All results below come from a machine-learned surrogate that estimates what the named method would give; none is a calculation or measurement. Some random noise has been added.

Applied to the O-Cd pair (O_i–Cd_La) in hexagonal La2O3 (#164), surrogate HSE06 gives the binding energy (positive if they attract) (between neutral defects) as 0.2 eV.
For B at a site normally held by Si at the Mo₃Ge (A15)/SiGe(110) interface (remark: an idealized interface), the interface segregation energy (referenced to the dopant inside the semiconductor, negative if the best interface site attracts it) expected from surrogate r2SCAN is -1.1 eV.
With surrogate r2SCAN, the dopant segregation energy for the Ru interstitial at the interface of Tl on Si(001) (remark: an idealized interface) is -0.98 eV.
The short answer is that the surrogate HSE06 binding energy E$_{b}$ for neutral defects (positive if bound) for a pair made of a Cr substitutional on Mo and a S vacancy in 2H-molybdenum disulphide (P6$_{3}$/mmc) is 1.2 eV.
The value we adopt for the surrogate r2SCAN segregation energy (minimum dopant energy over interface sites minus its energy within the semiconductor) of the a-Ga₂O₃/Si₃Ge(001) interface with the Te-on-Si substitution (remark: an idealized interface; a learned potential made the glass) is -1.2 eV.
For Pd at an interstitial site in the interfacial region of ScGe/Si(110) (remark: an idealized interface), surrogate r2SCAN gives the interface segregation energy as -1.73 eV.
Method: surrogate r2SCAN; property: bulk-to-interface transfer energy (dopant energy at the best interface site minus that in the semiconductor); structure: vanadium at an interstitial site where a-Y₀.₈Sr₀.₂O₁.₄ meets Si(001) (remark: an idealized interface; a learned potential made the glass); value: 0.2 eV.
With exchange and correlation described by surrogate r2SCAN, the best-site segregation energy (interface minus semiconductor interior) for the Rh/Si(001) interface with one N atom in place of a host Si atom (remark: an idealized interface) is about -2.52 eV.
For the interface between Sr(001) and TiC(001) (rock salt type) containing 0.50 ML of S (remark: not checked against measurements), the surrogate r2SCAN work of separation is 0.5 J m⁻².
When a complex of a Si-on-Te substitution and a P-on-Te substitution in ZnTe is treated with surrogate HSE06, the binding energy (positive if they attract) (between neutral defects) is -0.2 eV.
In surrogate r2SCAN, the work of separation (relaxed, with the impurity staying on whichever surface gives the lower energy) associated with the In(101)-on-TiSi(001) (FeB type) interface carrying a sheet density of 5.9e14 Cl atoms per cm² (remark: not checked against measurements) is 0.5 J m⁻².
For a system consisting of Br on F's site next to Sr on Ca's site in CaF2 (Fm-3m), the surrogate HSE06 binding energy Eb (neutral pair from neutral constituents, energy cost of separating the pair) is 0.3 eV.
The surrogate HSE06 number for the binding energy (neutral pair from neutral constituents, isolated defects minus complex) of S on the As site paired with Br on the As site in cubic gallium(III) arsenide is 0.1 eV.
The table lists the surrogate r2SCAN+rVV10 impurity-modified work of separation for the TiN(001)/TaSi₂(101̄1) (C40 type) stack with Al impurities at 1.1e15 cm⁻² between the layers (remark: this method has passed no lab check, and failed one on pairs that react) as about 1.33 J m⁻².
